{"formula": "amorphous Si19.5Ga16.6O63.9", "xc": "ML-r2SCAN meta-GGA", "remark": "a learned potential made the glass", "predicted band gap Eg including band-tail states [eV]": 3.84}
{"formula": "amorphous Si21.5Ti10.7Y1.3O66.4", "xc": "ML-r2SCAN meta-GGA", "remark": "a learned potential made the glass", "predicted band gap Eg including band-tail states [eV]": 3.39}
{"formula": "amorphous Ge–Al–Y–O–N (28.5 at.% Ge, 4 at.% Al, 3.6 at.% Y, 55 at.% O and 8.9 at.% N)", "xc": "ML-r2SCAN meta-GGA", "remark": "a learned potential made the glass", "predicted band gap Eg including band-tail states [eV]": 3.07}
{"formula": "amorphous SiS (atomic ratio Si:S = 63:37)", "xc": "ML-HSE06 hybrid DFT", "remark": "a learned potential made the glass", "predicted electronic gap not counting tail states [eV]": 2.33}
{"formula": "amorphous GeAsSb (atomic ratio Ge:As:Sb = 8:82:10)", "xc": "ML-HSE06 hybrid DFT", "remark": "a learned potential made the glass", "predicted electronic gap not counting tail states [eV]": 1.59}
{"formula": "amorphous Al–Si–O–N (22.7 at.% Al, 15.8 at.% Si, 52.8 at.% O and 8.6 at.% N)", "xc": "ML-r2SCAN meta-GGA", "remark": "a learned potential made the glass", "predicted band gap Eg including band-tail states [eV]": 3.68}
{"formula": "amorphous GeTeSe (atomic ratio Ge:Te:Se = 25:16:59)", "xc": "ML-r2SCAN+D3", "remark": "a learned potential made the glass", "predicted electronic gap not counting tail states [eV]": 1.52}
{"formula": "amorphous Si18.8Ta11.1Sc1.9O68.2", "xc": "ML-r2SCAN meta-GGA", "remark": "a learned potential made the glass", "predicted band gap Eg including band-tail states [eV]": 3.99}
{"formula": "amorphous Al33.5Ti5.4O61.1", "xc": "ML-r2SCAN meta-GGA", "remark": "a learned potential made the glass", "predicted band gap Eg including band-tail states [eV]": 3.18}
{"formula": "amorphous Mg14Si14Al12O60", "xc": "ML-r2SCAN meta-GGA", "remark": "a learned potential made the glass", "predicted band gap Eg including band-tail states [eV]": 4.19}
{"formula": "amorphous Ti62Si24La14 oxide", "xc": "ML-HSE06 hybrid DFT", "remark": "a learned potential made the glass", "predicted band gap Eg including band-tail states [eV]": 4.28}
{"formula": "amorphous Si94Mg6 oxynitride with 22% N", "xc": "ML-HSE06 hybrid DFT", "remark": "a learned potential made the glass", "predicted band gap Eg including band-tail states [eV]": 4.83}